Rough figures, taken from calculations and perturbed at random.

Method: approximate r2SCAN with hybrid band edges; property: conduction band offset (Zr0.9Hf0.1O2 relative to GaN); structure: a GaN channel with an a-Zr0.9Hf0.1O2 dielectric (remark: a learned potential made the glass; this method failed a lab check: barrier for electrons); value: about 1.46 eV.
Going by approximate r2SCAN+rVV10 with HSE06 band edges, the ΦBn for P63/mmc Os(10-10) on P63mc CdSe(10-10) (remark: this method failed a lab check: a barrier's change between two metals on one substrate) should be about -0.2 eV.
Based on approximate r2SCAN+rVV10 with HSE06 band edges, the ΦBn for LaPb3 (100) deposited on MgTa2O6 (101) (remark: this method failed a lab check: a barrier's change between two metals on one substrate) is estimated at about 0.35 eV.
Evaluating the ΦBn for a Na contact on ZnSe (001) (remark: this method failed a lab check: a barrier's change between two contacts on one III–V crystal; this method failed a lab check: a barrier's change between two nitrides or other such compounds on Si or Ge) with approximate r2SCAN with HSE06 band edges gives about -0.21 eV.
Within approximate r2SCAN+rVV10 with HSE06 band edges, the ΦBn for Fm-3m ThGe(100) on P42/nmc HfO2(001) (remark: this method failed a lab check: a barrier's change between two metals on one substrate) comes to 2.02 eV.
System: a PtSi contact on Si (110), with interfacial Bi (remark: this method failed its lab check); functional: approximate r2SCAN with HSE06 band edges; ΦBn: about 0.51 eV.
We report the approximate r2SCAN+rVV10 with HSE06 band edges ΦBn for TaSi2 (0001) deposited on AgLaOS (102) (remark: this method failed a lab check: a barrier's change between two metals on one substrate) as 0.32 eV.
The entry for the Re (10-10)/1L WS2 contact (remark: this method failed a lab check: a barrier's change between two contacts, against spectra) records the approximate r2SCAN+rVV10 with HSE06 band edges ΦBn as about 0.62 eV.
The ΦBn obtained with approximate r2SCAN with HSE06 band edges for a TiB2 contact on AlSb (001) (remark: this method failed a lab check: a barrier's change between two contacts on one III–V crystal; this method failed a lab check: a barrier's change between two nitrides or other such compounds on Si or Ge) is 0.82 eV.
The approximate r2SCAN with HSE06 band edges number for the ΦBn of a ZrGa2 contact on 6H-SiC (000-1) (remark: this method failed its lab check) is 1.29 eV.
Approximate r2SCAN with HSE06 band edges predicts the ΦBn for YIr on AlN(000-1) (remark: this method failed its lab check) to be about 2.72 eV.
The ΦBn obtained with approximate r2SCAN+rVV10 with HSE06 band edges for ErMg (100) deposited on AgCu2PS4 (010) (remark: this method failed a lab check: a barrier's change between two metals on one substrate; 4f levels left out) is 1.68 eV.
When a PtIn2 contact on InP (001) (remark: this method failed its lab check) is treated with approximate r2SCAN with HSE06 band edges, the ΦBn is 0.93 eV.
Q: What is the approximate r2SCAN with HSE06 band edges ΦBn for a ScPd2Ga contact on 6H-SiC (0001) (remark: this method failed its lab check)? A: about 1.25 eV.
